{"formula": "Fe₁₆Li₁₂SiO₃₂", "sg": "P4̄3m, No. 215", "case": "Li vacancy diffusion, ion charge: 2, path: the easiest", "xc": "ML-HSE06 on a learned potential's paths", "migration energy [eV]": 0.75}